Surrogate-model predictions for possibly hypothetical materials (not calculations).

[ML-DFT-HSE06] Ti2GeSiO8 (I-4, #82): ε_s = 19
[ML-DFT-HSE06] Cs3GaSe3 (Pnnm, #58): estimated band gap E_g = 3.0 eV
[ML-DFT-r2SCAN] Sc4Co3Ga16 (Fm-3m, #225): plasma frequency = 2.4 eV
[ML-DFT-r2SCAN] Cu4MgO3 (P21/m, #11): heat of formation = -1.1 eV/atom
[ML-r²SCAN+rVV10 with HSE06 band edges] CsErCdTe3 (Cmcm), interstitial H, in the growth that favours it most (remark: further charges may be stable): defect formation energy at mid-gap = 1.9 eV
[ML-r²SCAN+rVV10] titanium (0001) coating on beryllium aluminate (100) (olivine type) (remark: this method failed a lab check): work of separation W_sep = 2.5 J/m2
[ML-DFT-r2SCAN] amorphous Al43Y43Si14 oxide (remark: a learned potential made the glass): formation energy = -3.4 eV/atom
[ML-r²SCAN+rVV10 with HSE06 band edges] I4/m Ti5Te4(110) on Cmcm DyCl3(001) (remark: this method failed a lab check; 4f levels left out): n-type Schottky barrier = 0.3 eV
[ML-r²SCAN+rVV10 with HSE06 band edges] antimony selenide (100) with an YbHg (100) overlayer (remark: this method failed a lab check): n-type Schottky barrier = 0.4 eV
[ML-r²SCAN+rVV10] amorphous Si29Ge12Se59 (remark: a learned potential made the glass): gravimetric density = 3.6 g/cm3
[ML-r²SCAN+rVV10] a-(B2O3)0.455(Bi2O3)0.33(TiO2)0.125(SiO2)0.089 (remark: a learned potential made the glass): formation energy = -2.2 eV/atom
[ML-DFT-r2SCAN] Ca2Zn6Al (P-3m1, #164): heat of formation = -0.2 eV/atom
[ML-r²SCAN+rVV10] a-(ZrO2)0.54(HfO2)0.402(Sc2O3)0.058 (remark: a learned potential made the glass): formation energy = -3.7 eV/atom
[ML-r²SCAN with hybrid band edges] amorphous NbScO4 on Si (remark: a learned potential made the glass; this method failed a lab check): conduction band offset (NbScO4 relative to Si) = 0.5 eV
[ML-r²SCAN+rVV10] BeScInO4(11-20) slab (R3m, #160): E_surf = 1.4 J/m2
[ML-r²SCAN+U] holmium orthoaluminate(100) slab (Pnma, #62): E_surf = 1.8 J/m2
[ML-DFT-HSE06] Cs2Li3GaO4(010) slab (Ibam, #72), from the bulk band edges: ionization energy = 3.2 eV
[ML-r²SCAN+rVV10] SrCaSc4Se8 (R3m) (remark: without LO-TO splitting): highest Γ-point phonon frequency = 300 cm-1
[an ML model of a dielectric-dependent hybrid + spin-orbit coupling] Ba0.5Sr0.5Zr0.25Sn0.75O3/bismuth indate (substrate: LSAT(001)) (remark: this method failed a lab check): valence band offset (Ba0.5Sr0.5Zr0.25Sn0.75O3 relative to BiInO3) = -1.5 eV
[ML-r²SCAN+U] Y15FeMo16O48(010) slab (Cm, #8): ionization energy = 3.7 eV
[ML-DFT-r2SCAN] Ta7Sb (F4132): mean linear CTE at 300 K = 6 10⁻⁶/K
[ML-r²SCAN+rVV10] RbMg2Br5(001) slab (I4/mcm, #140), from the bulk band edges: ionization energy = 5.9 eV
[ML-DFT-r2SCAN] TiGa–a-HfO2 interface (remark: a learned potential made the glass; this method failed a lab check): gate electrode EWF = 3.8 eV
[ML-r²SCAN+U] Mn2RhO6 (P42/mnm, #136) (remark: without LO-TO splitting): highest Γ-point phonon frequency = 739 cm-1
[ML-r²SCAN with HSE06 band edges] W2O3(SbO4)2 (Pnma), Ni on W's site (remark: further charges may be stable): (0/-) defect level above the top of the valence band = 1.6 eV
[ML-DFT-r2SCAN] a-Ge49As29Se22 (at.%) (remark: a learned potential made the glass): static relative permittivity ε_r = 21
[ML-r²SCAN+rVV10] scandium trialuminide (111) coating on yttrium orthoaluminate (010) (orthorhombic perovskite type) (remark: this method failed a lab check): work of separation W_sep = 2.2 J/m2
[ML-DFT-r2SCAN] Ho20Al9Co6Ag2Pt3 (Pmmn): electron-phonon resistivity at 300 K = 150 μΩ-cm
[ML-r²SCAN+rVV10] Gd4CoAt5(1-20) slab (P-1, #2): E_surf = 0.3 J/m2
[ML-r²SCAN with HSE06 band edges] β-Ga2O3 (100)/VIr interface (remark: this method failed a lab check): n-type Schottky barrier = 0.4 eV
[ML-DFT-HSE06] Rb4Ti2PH2OF15 (P1, #1): estimated band gap E_g = 5.2 eV
[ML-r²SCAN+rVV10] iridium (001) coating on hafnium carbide (001) (rock salt type) (remark: this method failed a lab check): work of separation W_sep = 3.9 J/m2